Surrogate-model predictions

[surrogate r2SCAN+rVV10] Sr(001)/matlockite-structured LaOCl(001) interface (remark: this method failed a lab check: a work of adhesion's change between two substrates): ideal work of separation (W_sep) = 0.4 J m-2
[surrogate r2SCAN+rVV10] film of InSb(110) on MgBr₂(0001): separation work = 0.1 J m-2
[surrogate r2SCAN+rVV10] film of Rb₂HgO₂(001) on AgScSe₂(0001): separation work = 0.8 J m-2
[surrogate r2SCAN+rVV10] P63/mmc ScTe(10-10) on I4/mmm Ba2ZnN2(101) (remark: this method failed a lab check: work of separation): separation work = 0.4 J m-2
[surrogate r2SCAN+rVV10] film of Pa(110) on ZnAl₂O₄(110) (remark: this method failed a lab check: work of separation): separation work = 2.6 J m-2
[surrogate r2SCAN+rVV10] Fd-3m LaRh2(111) on P6322 Ni3N(0001): separation work = 3.4 J m-2
[surrogate r2SCAN+rVV10] film of Zr₃O(0001) on MnGa(001): separation work = 3.8 J m-2
[surrogate r2SCAN+rVV10] Im-3m Fe(100) on P4/mmm BaNb4O6(001): separation work = 3 J m-2